Estimates for ideal, clean interfaces

[ML-r2SCAN+rVV10] wurtzite CuI(10-10) grown on monoclinic CuNbO₃(110): work of separation = 0.5 J/m²